Learned estimates of DFT results for materials that may not exist

Q: What does ML-r²SCAN give for a neutral B vacancy in Ti5V2B6C3 (Cmmm) (B-rich)?
A: The formation enthalpy is 2.21 eV.